SrRu₃W₂₁S₄₉ [No. 38], temperature: 300 by ML-r2SCAN → isotopically pure average lattice thermal conductivity at room temperature (r2SCAN, BTE) 11 W/(m K)
FrP₂IO₈ [No. 12], T/K = 300 by ML-r2SCAN → lattice thermal conductivity κ_l in the absence of isotopic disorder 1.5 W/(m K)